These calculated values have been blurred a little, so none is exact

approximate HSE06 gives interstitial vanadium diffusion in 3C-SiC in #216 (doubly positive, unpaired electrons: 3) (remark: If the spin changes on the way, to 1 unpaired electrons, the barrier in r2SCAN could be as low as 2.49 eV; If the spin changes on the way, to 1 unpaired electrons, the barrier in HSE06 could be as low as 2.58 eV) a three-dimensional migration energy of 2.95 eV.